Surrogate-model predictions

compound & symmetry & case & method & remark & result \\
\hline
HfO2 & Pca21 & Ag on Hf's site next to Ta on Hf's site & ML-estimated hybrid DFT (HSE06) & - & binding energy (positive if they attract) (between neutral defects) 4.18 eV \\
bixbyite indium oxide & - & Bi$_{\mathrm{i}}$ diffusion, charge state +3 & estimated DFT (r2SCAN) & - & migration barrier 1.52 eV \\
zincite (zinc oxide) & - & Zn-site Li neighboring O-site C (Li$_{\mathrm{Zn}}$–C$_{\mathrm{O}}$) & ML-hybrid DFT (HSE06) & - & binding energy (positive if they attract) (C_O(+1) + Li_Zn(-1) → C_O–Li_Zn(0)) 1.11 eV \\
4H-SiC & P63mc & interstitial C next to interstitial Cu & surrogate hybrid DFT (HSE06) & shallow levels aren't counted & transition level below conduction band (0/-1) 1.07 eV \\
α-gallium nitride & - & Ga-site Zn neighboring Ga-site Y (Zn$_{\mathrm{Ga}}$–Y$_{\mathrm{Ga}}$) & estimated hybrid DFT (HSE06) & shallow levels aren't counted & transition level below conduction band (0/-1) 2.8 eV \\
diamond-cubic germanium & - & N interstitial defect neighboring a substitutional Sn atom (N$_{\mathrm{i}}$–Sn$_{\mathrm{Ge}}$) & surrogate hybrid DFT (HSE06) & - & binding energy (positive if they attract) (between neutral defects) 0.2 eV \\
2H-MoS2 & P63/mmc & P on Mo's site next to interstitial F & estimated hybrid DFT (HSE06) & - & binding energy (positive if they attract) (P_Mo(0) + F_i(-1) → P_Mo–F_i(-1)) 0.2 eV \\
alpha-quartz silica & - & Na interstitial defect neighboring a N interstitial defect (Na$_{\mathrm{i}}$–N$_{\mathrm{i}}$) & estimated hybrid DFT (HSE06) & shallow levels aren't counted & transition level above valence band (+3/+2) 0.24 eV \\